crystal, space group, theory, effective e33 along the optimum direction [C m⁻²]
K1 Se3, C2, ML-r2SCAN+rVV10 and r2SCAN, 0.37
Ge1 Lu2 O7 Sr2, P2_1, ML-r2SCAN meta-GGA, 0.39
Ag2 Al1 B1 S4, I-4, ML-r2SCAN+rVV10 and r2SCAN, 0.32
RbMgUSeN3O11, R3, ML-r2SCAN meta-GGA, 0.21
Ba1 Mn2 Sb2, P4_2mc, ML-r2SCAN+rVV10 and r2SCAN, 0.14
HgGa4P4S, R3m, ML-r2SCAN meta-GGA, 0.26
Ba1 Rb2 S1 Se3 Si1, P1, ML-r2SCAN+rVV10 and r2SCAN, 0.26
Hg3 S4 Zn1, P222_1, ML-r2SCAN meta-GGA, 0.55
Ag2 Al1 Sc1 Se4, I-4, ML-r2SCAN+rVV10 and r2SCAN, 0.25
Li2SnS3, Cc, ML-r2SCAN meta-GGA, 0.27
Ag1 In1 Mg2 Se4, I-42m, ML-r2SCAN+rVV10 and r2SCAN, 0.26
Cu2 S3 Te1, Cc, ML-r2SCAN meta-GGA, 0.92
Ca1 P1, P-62m, ML-r2SCAN+rVV10 and r2SCAN, 0.09
Cr2 Ni1 O6 Te1, R3, ML-r2SCAN+U and HSE06, 0.48
Ca6 Nb2 O11, P1, ML-r2SCAN meta-GGA, 0.38
Al2Ga2Ag4Au2S11, I-4m2, ML-r2SCAN meta-GGA, 0.32
Mg2 Mo1 O7 S1, P2_1, ML-r2SCAN meta-GGA, 0.43
Cs3 S1 Te2, P-62m, ML-r2SCAN+rVV10 and r2SCAN, 0.01
O2 Rb2, P-62m, ML-r2SCAN+rVV10 and r2SCAN, 0.12
Mg1 N8 O8 Ra3 Si8, P1, ML-r2SCAN meta-GGA, 0.33
Gd1 O6 Ti2 Tl1, Pmn2_1, ML-r2SCAN meta-GGA, 3.33
As7 Ba9 O12 W1 Y7, Cm, ML-r2SCAN meta-GGA, 0.37
BaCaSeS, R3m, ML-r2SCAN+rVV10 and r2SCAN, 0.09
Al2 O1 Se2, I4_1md, ML-r2SCAN+rVV10 and r2SCAN, 0.30
Al6 Co2 Lu6 O25, R3, ML-r2SCAN+U and HSE06, 0.86
BaBi2Al2S7, C2, ML-r2SCAN meta-GGA, 0.78
Al2 S5 Sr2, P1, ML-r2SCAN+rVV10 and r2SCAN, 0.44
Ga4 Sb2 Se1 Si1, I-42m, ML-r2SCAN+rVV10 and r2SCAN, 0.40
Ca1 P2 Sr1 Zn1, Cmc2_1, ML-r2SCAN+rVV10 and r2SCAN, 1.27
Be2 Fr2 Hg1 Po6 Rb4, P1, ML-r2SCAN+rVV10 and r2SCAN, 0.17
As2 Ba1 Ge1, I-42d, ML-r2SCAN+rVV10 and r2SCAN, 0.49